* Ce₅Ge₃C (space group P6₃/mcm, No. 193): ML-r²SCAN electrical resistivity at 300 K 246 uOhm cm
* Ir₅Pt₃Au₂ (space group Ima2, No. 46): ML-r²SCAN electrical resistivity at 300 K 28.8 uOhm cm
* FeSnOS (space group P4/nmm, No. 129): ML-r²SCAN electrical resistivity at 300 K 68 uOhm cm
* EuFe₄Al₈ (space group I4/mmm, No. 139): ML-PBEsol electrical resistivity at 300 K 29.8 uOhm cm
* Eu2CdTl (space group Fm-3m): ML-r²SCAN electrical resistivity at 300 K 32.8 uOhm cm
* MnPd₂ (space group Cmcm, No. 63): ML-r²SCAN electrical resistivity at 300 K 11.5 uOhm cm
* Hf₂IrBi₃ (space group P-4m2, No. 115): ML-PBEsol+SOC electrical resistivity at 300 K 56 uOhm cm
* Zr₃Zn₃C (space group Fd-3m, No. 227): ML-r²SCAN electrical resistivity at 300 K 190 uOhm cm
* Nb2BeN (space group Cmcm): ML-PBEsol electrical resistivity at 300 K 25.3 uOhm cm
* Fe₂Pt₂B (space group P4/mbm, No. 127): ML-r²SCAN electrical resistivity at 300 K 24.7 uOhm cm
* Ga₆Bi (space group R-3m, No. 166): ML-PBEsol+SOC electrical resistivity at 300 K 18.1 uOhm cm
* Ta₅Mn₄Ru (space group P4/mmm, No. 123): ML-r²SCAN electrical resistivity at 300 K 12.8 uOhm cm